an ML model of a dielectric-dependent hybrid with spin–orbit coupling gives β-Ga2O3/β-Ga1.5In0.5O3 on a (010) β-Al0.75In0.5Ga0.75O3 substrate (remark: this method failed a lab check) a conduction band lineup (β-In0.5Ga1.5O3 measured from β-Ga2O3) of -0.39 eV. an ML model of a dielectric-dependent hybrid with spin–orbit coupling predicts that SrZrO3/PbTi0.75Zr0.25O3 on a (001) Sr0.5Pb0.5HfO3 substrate (remark: this method failed a lab check) has a conduction band lineup (PbZr0.25Ti0.75O3 measured from SrZrO3) of -2.04 eV. an ML model of a dielectric-dependent hybrid with spin–orbit coupling gives BaTiO3/Ba0.5Sr0.5Sn0.25Ti0.75O3 on a (001) BaSn0.5Ge0.5O3 substrate (remark: this method failed a lab check) a conduction band lineup (Ba0.5Sr0.5Sn0.25Ti0.75O3 measured from BaTiO3) of 0.16 eV. an ML model of a dielectric-dependent hybrid with spin–orbit coupling gives LaY0.5Al0.5O3/Bi0.5La0.5LuO3 on a (001) KNbO3 substrate (remark: this method failed a lab check) a conduction band lineup (La0.5Bi0.5LuO3 measured from LaAl0.5Y0.5O3) of -1.86 eV. an ML model of a dielectric-dependent hybrid with spin–orbit coupling predicts that Y0.5La0.5LuO3/Sr0.5Ba0.5HfO3 on a (001) Ba0.5Pb0.5ZrO3 substrate (remark: this method failed a lab check) has a conduction band lineup (Ba0.5Sr0.5HfO3 measured from La0.5Y0.5LuO3) of -1.25 eV. an ML model of a dielectric-dependent hybrid with spin–orbit coupling gives LaLu0.75Al0.25O3/YLu0.75Ga0.25O3 on a (001) Ba0.5Sr0.5TiO3 substrate (remark: this method failed a lab check) a conduction band lineup (YGa0.25Lu0.75O3 measured from LaAl0.25Lu0.75O3) of -0.57 eV. an ML model of a dielectric-dependent hybrid with spin–orbit coupling predicts that LaYO3/Y0.5Bi0.5ScO3 on PbZr0.75Sn0.25O3(001) (remark: this method failed a lab check) has a conduction band lineup (Y0.5Bi0.5ScO3 measured from LaYO3) of -2.08 eV. an ML model of a dielectric-dependent hybrid with spin–orbit coupling gives Ag0.5K0.5NbO3/CaSnO3 on a (001) BiAl0.25Sc0.75O3 substrate (remark: this method failed a lab check) a conduction band lineup (CaSnO3 measured from K0.5Ag0.5NbO3) of 1.16 eV. an ML model of a dielectric-dependent hybrid with spin–orbit coupling predicts that Bi0.5Y0.5LuO3/Sr0.5Ba0.5TiO3 on a (001) LaScO3 substrate (remark: this method failed a lab check) has a conduction band lineup (Ba0.5Sr0.5TiO3 measured from Y0.5Bi0.5LuO3) of -1.72 eV. an ML model of a dielectric-dependent hybrid with spin–orbit coupling predicts that β-Ga1.75In0.25O3/β-Al1.25In0.5Ga0.25O3 on a (001) β-In0.5Ga1.5O3 substrate (remark: this method failed a lab check) has a conduction band lineup (β-Al1.25In0.5Ga0.25O3 measured from β-In0.25Ga1.75O3) of 0.60 eV. an ML model of a dielectric-dependent hybrid with spin–orbit coupling predicts that Pb0.5Sr0.5HfO3/SrSn0.5Hf0.5O3 on a (001) BiScO3 substrate (remark: this method failed a lab check) has a conduction band lineup (SrHf0.5Sn0.5O3 measured from Sr0.5Pb0.5HfO3) of 1.27 eV. an ML model of a dielectric-dependent hybrid with spin–orbit coupling predicts that Na0.5K0.5NbO3/Y0.5La0.5ScO3 on a (001) PbZr0.25Ti0.75O3 substrate (remark: this method failed a lab check) has a conduction band lineup (La0.5Y0.5ScO3 measured from K0.5Na0.5NbO3) of 3.28 eV. an ML model of a dielectric-dependent hybrid with spin–orbit coupling gives PbTiO3/BaSnO3 on SrTiO3(001) (remark: this method failed a lab check) a conduction band lineup (BaSnO3 measured from PbTiO3) of -0.38 eV. an ML model of a dielectric-dependent hybrid with spin–orbit coupling predicts that β-Al0.75In0.5Ga0.75O3/β-Ga2O3 on β-Al0.75Ga1.25O3(001) (remark: this method failed a lab check) has a conduction band lineup (β-Ga2O3 measured from β-Al0.75In0.5Ga0.75O3) of 0.03 eV. an ML model of a dielectric-dependent hybrid with spin–orbit coupling predicts that LaAlO3/KTaO3 on a (001) Ba0.5Pb0.5Zr0.5Ti0.5O3 substrate (remark: this method failed a lab check) has a conduction band lineup (KTaO3 measured from LaAlO3) of -1.52 eV. an ML model of a dielectric-dependent hybrid with spin–orbit coupling gives SrHf0.5Zr0.5O3/CaSnO3 on a (001) SrTiO3 substrate (remark: this method failed a lab check) a conduction band lineup (CaSnO3 measured from SrZr0.5Hf0.5O3) of -1.38 eV. an ML model of a dielectric-dependent hybrid with spin–orbit coupling predicts that β-Al0.75In0.5Ga0.75O3/β-Al0.75Ga1.25O3 on β-Al0.75In0.5Ga0.75O3(010) (remark: this method failed a lab check) has a conduction band lineup (β-Al0.75Ga1.25O3 measured from β-Al0.75In0.5Ga0.75O3) of 0.67 eV. an ML model of a dielectric-dependent hybrid with spin–orbit coupling predicts that β-Al1.25Ga0.75O3/β-Al0.75Ga1.25O3 on β-Al0.25Ga1.75O3(−201) (remark: this method failed a lab check) has a conduction band lineup (β-Al0.75Ga1.25O3 measured from β-Al1.25Ga0.75O3) of -0.46 eV. an ML model of a dielectric-dependent hybrid with spin–orbit coupling predicts that β-Ga1.25Al0.75O3/β-Ga0.75Al1.25O3 on a (001) β-Ga2O3 substrate (remark: this method failed a lab check) has a conduction band lineup (β-Al1.25Ga0.75O3 measured from β-Al0.75Ga1.25O3) of 0.46 eV. an ML model of a dielectric-dependent hybrid with spin–orbit coupling predicts that β-Al0.75In0.5Ga0.75O3/β-Al1.5Ga0.5O3 on β-Al0.5Ga1.5O3(001) (remark: this method failed a lab check) has a conduction band lineup (β-Al1.5Ga0.5O3 measured from β-Al0.75In0.5Ga0.75O3) of 1.31 eV. an ML model of a dielectric-dependent hybrid with spin–orbit coupling predicts that AgNbO3/PbHf0.75Ti0.25O3 on K0.5Ag0.5Ta0.75Sb0.25O3(001) (remark: this method failed a lab check) has a conduction band lineup (PbHf0.75Ti0.25O3 measured from AgNbO3) of 1.04 eV. an ML model of a dielectric-dependent hybrid with spin–orbit coupling gives Pb0.5Ba0.5HfO3/LaScO3 on a (001) BiLuO3 substrate (remark: this method failed a lab check) a conduction band lineup (LaScO3 measured from Ba0.5Pb0.5HfO3) of 1.41 eV. an ML model of a dielectric-dependent hybrid with spin–orbit coupling gives CaSnO3/BaGe0.5Sn0.5O3 on a (001) La0.5Bi0.5ScO3 substrate (remark: this method failed a lab check) a conduction band lineup (BaSn0.5Ge0.5O3 measured from CaSnO3) of -2.24 eV. an ML model of a dielectric-dependent hybrid with spin–orbit coupling predicts that β-AlGaO3/β-Al0.25In0.5Ga1.25O3 on a (−201) β-AlGaO3 substrate (remark: this method failed a lab check) has a conduction band lineup (β-Al0.25In0.5Ga1.25O3 measured from β-AlGaO3) of -1.06 eV.